# Predictions of a model fitted to DFT (not calculations)

ML-r2SCAN with HSE06's shift run on a-Si27.4Ga4.6Ge3.6O55.4N9 (remark: a learned potential made the glass; this method failed a lab check) finished: predicted Eg (Tauc) = 5.12 eV
ML-r2SCAN with HSE06's shift run on a-Ge19.8Si13.2La3.7O46.9N16.5 (remark: a learned potential made the glass; this method failed a lab check) finished: predicted Eg (Tauc) = 4.33 eV
ML-r2SCAN with HSE06's shift run on amorphous Al44Si35Y21 oxynitride with 50% N (remark: a learned potential made the glass; this method failed a lab check) finished: predicted Eg (Tauc) = 4.51 eV
ML-r2SCAN with HSE06's shift run on amorphous titanium hafnium aluminum lanthanum oxide (Ti0.44Hf0.31Al0.14La0.11O1.875) (remark: a learned potential made the glass; this method failed a lab check) finished: predicted Eg (Tauc) = 4.30 eV
ML-r2SCAN with HSE06's shift run on a-Ta-W-O (cation ratio Ta:W = 82:18) (remark: a learned potential made the glass; this method failed a lab check) finished: predicted Eg (Tauc) = 4.28 eV
ML-r2SCAN with HSE06's shift run on a-Bi-Sb-Se (31 at.% Sb and 18 at.% Se, balance Bi) (remark: a learned potential made the glass; this method failed a lab check) finished: predicted Eg (Tauc) = 0.50 eV
ML-r2SCAN with HSE06's shift run on a-Si32.2Zr3.4B2.7O34.5N27.1 (remark: a learned potential made the glass; this method failed a lab check) finished: predicted Eg (Tauc) = 3.99 eV
ML-r2SCAN with HSE06's shift run on amorphous Ni50B42Sr8 oxide (remark: a learned potential made the glass; this method failed a lab check) finished: predicted Eg (Tauc) = 4.69 eV
ML-r2SCAN with HSE06's shift run on amorphous Te57Ba38W5 oxide (remark: a learned potential made the glass; this method failed a lab check) finished: predicted Eg (Tauc) = 3.85 eV
ML-r2SCAN with HSE06's shift run on amorphous Hf45Ta33Y22 oxide (remark: a learned potential made the glass; this method failed a lab check) finished: predicted Eg (Tauc) = 4.98 eV
ML-r2SCAN with HSE06's shift run on amorphous hafnium tungsten sodium silicon oxide (Hf0.71W0.18Na0.06Si0.05O2.09) (remark: a learned potential made the glass; this method failed a lab check) finished: predicted Eg (Tauc) = 4.25 eV
ML-r2SCAN with HSE06's shift run on a-Zr-Y-O (cation ratio Zr:Y = 92:8) (remark: a learned potential made the glass; this method failed a lab check) finished: predicted Eg (Tauc) = 5.09 eV
ML-r2SCAN with HSE06's shift run on amorphous silicon lithium titanium oxide (Si0.54Li0.25Ti0.21O1.625) (remark: a learned potential made the glass; this method failed a lab check) finished: predicted Eg (Tauc) = 4.68 eV
ML-r2SCAN with HSE06's shift run on amorphous germanium aluminum magnesium phosphorus oxide (Ge0.67Al0.23Mg0.06P0.04O1.845) (remark: a learned potential made the glass; this method failed a lab check) finished: predicted Eg (Tauc) = 4.58 eV
ML-r2SCAN with HSE06's shift run on amorphous silicon potassium oxide (Si0.67K0.33O1.505) (remark: a learned potential made the glass; this method failed a lab check) finished: predicted Eg (Tauc) = 6.04 eV
ML-r2SCAN with HSE06's shift run on amorphous Si88Al12 oxynitride with 48% N (remark: a learned potential made the glass; this method failed a lab check) finished: predicted Eg (Tauc) = 5.24 eV